Calculated results with some random noise added

monoclinic hafnium oxide (P2_1/c), Y–W complex (Y(Hf)–W(Hf)) by approximate HSE06 => transition level above valence band (0/-1) 3.5 eV
4H-silicon carbide (P6_3mc), C-site Cl (Cl(C)) by approximate HSE06 => transition level above valence band (+1/0) 2.53 eV
HZO (Pc), N–C complex (N(O)–C(O)), chemically ordered alloy by approximate HSE06 (remark: C_O–N_O(+5) may not be converged; a level of C_O–N_O may be missing) => transition level above valence band (+5/+3) 2.2 eV
monoclinic zirconia (P2_1/c), Ti–Ga complex (Ti(Zr)–Ga(Zr)) by approximate HSE06 (remark: the host may rearrange around Ga_Zr–Ti_Zr(+1); the host may rearrange around Ga_Zr–Ti_Zr(+2)) => transition level above valence band (+2/+1) 0.03 eV